monoclinic potassium titanium oxide K2TiO3 [No. 14] by ML-DFT (r2SCAN) => effective mass of electrons 2.3 m_e